β-Al1.25In0.25Ga0.5O3/β-Al1.5Ga0.5O3 on β-Al0.5Ga1.5O3(001) / an ML model of a dielectric-dependent hybrid with spin–orbit coupling (remark: this method failed a lab check) / conduction band offset (β-Al1.5Ga0.5O3 relative to β-Al1.25In0.25Ga0.5O3): 0.65 eV
La2EuH8 (Immm) / ML-DFT (r2SCAN) / Drude plasma energy ħΩ_p: 0.76 eV